Output of a DFT surrogate for materials that may not exist.

We ran ML-r²SCAN+rVV10 on a film of AlSb(110) (F4̄3m) on CdO(100) (Fm3̄m) and found that its shortest distance across is 1.8 Å.

When Fm-3m ScSb(100) on P4/mbm V3B2(100) is calculated with ML-r²SCAN+rVV10, the shortest distance across is 2.3 Å.

When a film of KZnF₃(100) (Pm3̄m) on SrMgF₄(001) (I4₁/a) is calculated with ML-r²SCAN+rVV10, the shortest distance across is 1.9 Å.

We ran ML-r²SCAN+rVV10 on a film of Ta₃AlC₂(0001) (P6₃/mmc) on GaAs(110) (F4̄3m) and found that its shortest distance across is 2.5 Å.

We ran ML-r²SCAN+rVV10 on a film of Li₃N(112̄0) (P6/mmm) on CaSnO₃(101̄4) (R3̄), fit 3 and found that its shortest distance across is 1.8 Å.

We ran ML-r²SCAN+rVV10 on a film of PbTe(100) (Fm3̄m) on AgInTe₂(001) (I4̄2d) and found that its shortest distance across is 3.0 Å.

We ran ML-r²SCAN+rVV10 on a film of PrMg(100) (Pm3̄m) on LuIr₂(111) (Fd3̄m) and found that its shortest distance across is 2.7 Å.

When I41md NbAs(001) on P42/mnm RuIn3(001) is calculated with ML-r²SCAN+rVV10, the shortest distance across is 2.7 Å.